Estimates, from a fitted model

% Pb0.6Eu0.4S: ML-estimated band gap = 1.0 eV
% InP0.97Sb0.03: ML-estimated band gap = 1.2 eV
% Cs0.9Rb0.1Se2O7: ML-estimated band gap = 6.5 eV
% LiNb0.97P0.03O3: ML-estimated band gap = 3.9 eV
% Ca0.91Sr0.1Sn1.01Fe0.01Si0.98O5: ML-estimated band gap = 4.8 eV
% Hf6Mg2TaN11: ML-estimated band gap = 2.0 eV
% Sr2GaBGe4: ML-estimated band gap = 0.15 eV
% Na2Zn0.95Cd0.05Sn3O8: ML-estimated band gap = 2.2 eV